Estimates for ideal, clean interfaces

At the estimated r2SCAN+rVV10 level, K(110) bonded to NbSi₂(0001) (remark: this method has passed no lab check, and failed one on pairs that react) shows a work of interfacial separation per unit area of 0.9 J/m2.

At the estimated r2SCAN+rVV10 level, the Ta₆S(001)/MoSi₂(101) interface shows an interface separation energy of 4.6 J/m2.

According to estimated r2SCAN+rVV10, the MoN(10-10)/InP(100) interface (remark: this method failed a lab check: work of separation) has an interface separation energy of 2.1 J/m2.

According to estimated r2SCAN+rVV10, P63/mmc NiAs(10-11) on I-42d CuBSe2(110) (remark: this method failed a lab check: work of separation) has an interface separation energy of 0.8 J/m2.

According to estimated r2SCAN+rVV10, the MgSe₂(100)/NaI(100) interface has an interface separation energy of 0.5 J/m2.